{"formula": "Sc₃Zr₅Si₃P₅S₃₂Cl₂", "sg": "P1", "xc": "ML-HSE06", "estimated electronic band gap [eV]": 2.68}
{"formula": "La₂Mg₃Zn₂CdP₆", "sg": "P6̄m2", "xc": "ML-r2SCAN", "electron effective mass m* [m_e]": 0.53}